These notes report only estimates from a machine-learned model of what the named methods would give, not calculations or measurements. Some random noise has been added.

ML-HSE06 puts the defect-pair binding energy for Sb on the O sublattice adjacent to Y substituting for Si in SiO2 (remark: all defects neutral) at 3.6 eV.
[ML-HSE06] The pair binding energy (energy of the isolated neutral defects minus that of the neutral pair) for W on the Zn sublattice next to interstitial O in ZnSe is about 4.31 eV.
ML-HSE06 predicts the pair binding energy (neutral charge states, negative if unbound) for a defect pair in ZrO2 with a single Na atom replacing Zr next to substitutional Cr on the Zr site to be 2.0 eV.
The ML-HSE06 result for the pair binding strength (energy by which the neutral pair lies below its separate neutral constituents) of an extra Zr atom between lattice sites with one Li atom in place of a host Ti atom as its nearest neighbour in anatase TiO2 is about 6.5 eV.
Checked the ML-HSE06 neutral-pair binding energy (positive when the pair is more stable than its separate neutral parts) for the nearest-neighbour configuration of the V_O defect and an extra Zr atom between lattice sites in ZrO2 and got about 0.57 eV.
The ML-HSE06 prediction for the defect binding energy (pair and separate parts all uncharged, positive means bound) of interstitial Ag adjacent to substitutional Ga on the In site in InP is 0.32 eV.
For Al2O3 (C2/m) with the Ge_Al substitutional defect sitting right next to the Si_O substitutional defect, the ML-HSE06 binding energy (separated minus paired, all defects neutral) is 3.3 eV.
The ML-HSE06 prediction for the binding energy (neutral pair relative to its separate neutral parts, positive if bound) of ZrO2 (P21/c) containing the Ru interstitial and the Bi_O substitutional defect as nearest neighbours is 3.44 eV.
The ML-HSE06 number for the pair binding energy of the first-neighbour pair formed by one Sn atom in place of a host Si atom and a vacancy on the Si sublattice in orthorhombic Si2N2O (remark: all defects neutral) is about 3.3 eV.
For Pd at an interstitial site and a single Co atom replacing Al on neighbouring sites in zinc-blende AlAs, ML-HSE06 gives the association energy (energy released on pairing, with all species neutral) as 1.0 eV.
